Within ML-HSE06 + SOC, the indium arsenide/In₀.₈₁₂₅Ga₀.₁₈₇₅As₀.₇₅Sb₀.₂₅ interface on a (001) AlAs substrate (remark: this method failed a lab check) is found to have an electron barrier from the first layer into the second of 0.15 eV.

Within ML-HSE06, MnHg₂Ge₂O₇ [P4̄2₁m] is found to have an electronic permittivity of 3.59.

Within ML-r2SCANh, Sr8CuSn7O24 [P-1] is found to have a predicted band gap of 1.37 eV.

Within ML-r2SCAN, TiCuRbSe₃ [P2₁/m] is found to have a hole mass of 0.80 m_e.